Estimates from a network trained on simulations for real and hypothetical materials (not first-principles results)

ML-DFT (r2SCAN) run on monoclinic Sn4Pa2O9 in C2/m, one protactinium and one tin atom with their lattice sites swapped, charge: 0 finished: formation energy of a close antisite pair = 1.95 eV
ML-DFT (r2SCAN) run on U2Co3Ge in P63/mmc, Co and Ge on each other's sites, charge: 0 finished: formation energy of a close antisite pair = 1.70 eV
ML-DFT (r2SCAN) run on orthorhombic Tl2Pt2Sr3 in Pbcm, one thallium and one platinum atom with their lattice sites swapped, charge: 0 finished: formation energy of a close antisite pair = 0.87 eV
ML-DFT (r2SCAN) run on rhombohedral NiTi3Y2 in R-3m, one titanium and one nickel atom with their lattice sites swapped, charge: 0 finished: formation energy of a close antisite pair = 0.69 eV
ML-r2SCAN+rVV10 run on monoclinic ordered SiSe0.5S1.5 in Cm, one sulfur and one selenium atom with their lattice sites swapped, charge: 0 finished: formation energy of a close antisite pair = 0.02 eV
ML-DFT (r2SCAN) run on tetragonal MnMg8 in I4/mmm, one manganese and one magnesium atom with their lattice sites swapped, charge: 0 finished: formation energy of a close antisite pair = -0.03 eV
ML-DFT (r2SCAN) run on monoclinic Fe2O3 (ferric oxide) in C2/m, one iron and one oxygen atom with their lattice sites swapped, charge: 0 finished: formation energy of a close antisite pair = 8.60 eV
ML-DFT (r2SCAN) run on trigonal Sr3MgNb2O9 (strontium magnesium niobate) in P-3m1, one magnesium and one niobium atom with their lattice sites swapped, charge: 0 finished: formation energy of a close antisite pair = 1.25 eV